# Properties predicted by machine learning for materials that may not exist (not calculations)

- Fe37Co31B25Mo7 glass: ML-r2SCAN meta-GGA (remark: a learned potential made the glass) mass density ρ_m 7.90 g cm⁻³
- WPd2Cu4V7La3 [P31m]: ML-r2SCAN meta-GGA estimated band gap 0.00 eV
- K3GeTe3 [C2/m], Ge on the Te site (Ge_Te): ML-r2SCAN with HSE06 band edges (remark: further charges may be stable) (+1/0) CTL above the VBM 0.58 eV
- ZnAu3Li4 [P1]: ML-r2SCAN meta-GGA bulk modulus 58 GPa